Crystal & Functional & Remark & Electron barrier [eV] \\
\hline
Fd3̄m TiW (110) [bcc (110)]/Fd3̄m ZnAl₂O₄ (111) Schottky contact & ML-r2SCAN+rVV10 with HSE06 band edges & this method failed a lab check & 1.55 \\